Rough figures, taken from calculations and perturbed at random.

Modelling Rh in Ta at 400 K with approximate DFT (r2SCAN), one finds that the strongest segregation energy is about -0.64 eV.
The approximate DFT (r2SCAN) number for the strongest segregation energy of the Ir host with Ge solute at T = 600 K is about -1.27 eV.
The predicted strongest segregation energy for the Ru host with Ti solute at T = 650 K, using approximate DFT (r2SCAN), is -0.37 eV.
Our approximate DFT (r2SCAN) estimate of the strongest segregation energy for F in hcp Co at 550 K is about -0.9 eV.
The approximate DFT (r2SCAN) functional places the strongest segregation energy for the Rh host with Ca solute at T = 800 K at about -1.72 eV.
Here the strongest segregation energy for the Co host with K solute at T = 400 K is given by approximate DFT (r2SCAN) as about -3.06 eV.
For the Co host with S solute at T = 700 K, we find the approximate DFT (r2SCAN) strongest segregation energy to be -2.1 eV.
For the Ta host with La solute at T = 650 K, we find the approximate DFT (r2SCAN) strongest segregation energy to be about -1.3 eV.
Applied to the Pd host with Cd solute at T = 650 K, approximate DFT (r2SCAN) gives the strongest segregation energy as about -0.20 eV.
When the Cu host with Sb solute at T = 600 K is treated with approximate DFT (r2SCAN), the strongest segregation energy is about -1.3 eV.
Our approximate DFT (r2SCAN) estimate of the strongest segregation energy for the Ru host with Sb solute at T = 500 K is -1.32 eV.
We consider the Ta host with Sn solute at T = 400 K, for which the approximate DFT (r2SCAN) strongest segregation energy is about -0.2 eV.
Note on the Cu host with Fe solute at T = 450 K: strongest segregation energy with approximate DFT (r2SCAN) is about -0.01 eV.
The approximate DFT (r2SCAN) number for the strongest segregation energy of Ga in an hcp Co matrix (T = 750 K) is -0.34 eV.
For the strongest segregation energy of Sn in Ag at 500 K, approximate DFT (r2SCAN) yields about -0.26 eV.
Here the strongest segregation energy for the Ti host with F solute at T = 900 K is given by approximate DFT (r2SCAN) as about 0.03 eV.
